These calculated values have been blurred a little, so none is exact

Crystal & Symmetry & Case & Method & Remark & Result \\
\hline
3C-silicon carbide & - & C vacancy neighboring a B substitutional on C & approximate HSE06 & - & E(0/1-) - E$_{VBM}$ 1.86 eV \\
A-lanthana & - & H in an interstitial position neighboring the La vacancy & approximate HSE06 & - & E(2-/4-) - E$_{VBM}$ 4.12 eV \\
monoclinic HfO2 & P21/c & In on Hf's site next to Zr on Hf's site & approximate HSE06 & - & E(0/1-) - E$_{VBM}$ 0.65 eV \\
bixbyite indium(III) oxide & - & N substitutional on O neighboring a Mo substitutional on In & approximate HSE06 & - & E(2+/1+) - E$_{VBM}$ 2.57 eV \\
cubic yttria & Ia-3 & Si substitutional on Y & approximate HSE06 & some electrons of Si_Y(-2) may be the host's own & E(1-/2-) - E$_{VBM}$ 4.79 eV \\
HZO (HfZrO$_{4}$) & Pc & Ta substitutional on Hf neighboring a Sr substitutional on Hf, ordered alloy & approximate HSE06 & - & E(1-/2-) - E$_{VBM}$ 5.1 eV \\
aluminum nitride (AlN) & - & Mg substitutional on Al neighboring a Ge substitutional on Al & approximate HSE06 & - & E(1+/0) - E$_{VBM}$ -0.12 eV \\
IGZO (InGaZnO$_{4}$) & P2/m & H in an interstitial position neighboring a W substitutional on In, ordered alloy & approximate HSE06 & at or just beyond a band edge in HSE06 & E(2+/1+) - E$_{VBM}$ 2.86 eV \\
rutile SnO2 & P42/mnm & Mg on Sn's site & approximate HSE06 & - & E(0/1-) - E$_{VBM}$ 0.57 eV \\
beta-silicon nitride & - & P substitutional on Si & approximate HSE06 & - & E(1+/1-) - E$_{VBM}$ 4.1 eV \\
zircon-type hafnium silicate & - & O vacancy & approximate HSE06 & - & E(0/2-) - E$_{VBM}$ 6.59 eV \\
corundum (aluminum oxide) & - & native O interstitial & approximate HSE06 & the host may rearrange around O_i(+2) & E(2+/1+) - E$_{VBM}$ 0.47 eV \\